Machine-learning estimates, not calculations

monoclinic MoO2 (100) on top of hexagonal CuAlO2 (11-20) by ML-predicted r²SCAN+rVV10 (remark: this method failed a lab check: work of separation) -> work of separation 1.66 J/m²